Machine-learning estimates for known or invented materials.

La2TaVN5 in P21 / ML-r²SCAN / estimated VBM–CBM gap: 0.0 eV
Rb2CaBr4 in Cmce / ML-r²SCAN / estimated VBM–CBM gap: 4.9 eV
LaRh2Lu5 in Immm / ML-r²SCAN / estimated VBM–CBM gap: 0.0 eV
ordered Sr0.5Ca0.5HCl in P4mm / ML-rev-vdW-DF2 / estimated VBM–CBM gap: 3.9 eV
Ta4Co3 in P6/mmm / ML-r²SCAN+rVV10 / estimated VBM–CBM gap: 0.0 eV
MgAlIO6 in P321 / ML-r²SCAN+rVV10 / estimated VBM–CBM gap: 3.3 eV
Nb5O7 in P4/mmm / ML-r²SCAN / estimated VBM–CBM gap: 0.0 eV
ZrNbSi2P2 in P4mm / ML-r²SCAN / estimated VBM–CBM gap: 0.0 eV
K2Li2SiO4 in Cmm2 / ML-r²SCAN / estimated VBM–CBM gap: 5.1 eV
Sc2Ru5GaP2 in P4/mbm / ML-r²SCAN / estimated VBM–CBM gap: 0.0 eV
Cs2RbHo6Te6Se3 in P-6m2 / ML-r²SCAN (remark: 4f levels left out) / estimated VBM–CBM gap: 0.0 eV
Ni4AgAl5 in I-43m / ML-r²SCAN / estimated VBM–CBM gap: 0.0 eV